Values estimated by a neural network for possibly hypothetical materials (not calculations)

We ran ML-r²SCAN+U on a learned potential's paths on oxygen vacancy (v_O) diffusion in N1 O4 Sr2 (No. 13) (ion charge: -2, path: the easiest) and found that its migration barrier is 0.7 eV. We ran ML-r²SCAN on a learned potential's paths on interstitial silicon diffusion in Hf1 O7 Si2 V1 (No. 5) (ion charge: 1, path: the easiest) and found that its migration barrier is 1.6 eV. We ran ML-HSE06 on a learned potential's paths on S migration by the vacancy mechanism in NaFeS2 (P-4m2) (charge: -2, path: the easiest) and found that its migration barrier is 0.8 eV. When Nd migration by the vacancy mechanism in NdOs4Cu12 (Im-3) (path: the easiest) is calculated with ML-r²SCAN on a learned potential's paths, the migration barrier is 2.7 eV. When oxygen vacancy (v_O) diffusion in B4 N2 O3 (No. 8) (ion charge: -2, path: the easiest) is calculated with ML-r²SCAN on a learned potential's paths, the migration barrier is 1.7 eV. When interstitial magnesium diffusion in Mg3 Nb2 O8 (No. 15) (ion charge: 2, path: the easiest) is calculated with ML-r²SCAN on a learned potential's paths, the migration barrier is 1.0 eV. When interstitial aluminum diffusion in Al2 Mn8 O21 (No. 12) (ion charge: 1, path: the easiest) is calculated with ML-r²SCAN on a learned potential's paths, the migration barrier is 1.4 eV. We ran ML-r²SCAN on a learned potential's paths on interstitial strontium diffusion in O9 Si3 Sn1 Sr1 (No. 188) (ion charge: 2, path: the easiest) and found that its migration barrier is 2.6 eV.